ML-r2SCAN+rVV10 gives amorphous Si71Al29 oxynitride with 21% N (remark: a learned potential made the glass) a density of 2.62 g/cm^3.

ML-r2SCAN+rVV10 predicts that amorphous B37Si32Ca20Na11 oxide (remark: a learned potential made the glass) has a density of 2.42 g/cm^3.

ML-DFT-r2SCAN gives amorphous Fe0.89Si0.06Zr0.05 (remark: a learned potential made the glass) a density of 7.41 g/cm^3.

ML-DFT-r2SCAN predicts that amorphous Co58B24Y18 (remark: a learned potential made the glass) has a density of 6.85 g/cm^3.

ML-r2SCAN+rVV10 predicts that amorphous As43Se27Ge30 (remark: a learned potential made the glass) has a density of 4.74 g/cm^3.

ML-r2SCAN+rVV10 predicts that amorphous In47Ge39Ga14 oxide (remark: a learned potential made the glass) has a density of 5.72 g/cm^3.

ML-r2SCAN+rVV10 predicts that amorphous Ge87Fe13 oxide (remark: a learned potential made the glass) has a density of 3.72 g/cm^3.

ML-DFT-r2SCAN gives amorphous Co0.72B0.19Ba0.09 (remark: a learned potential made the glass) a density of 7.33 g/cm^3.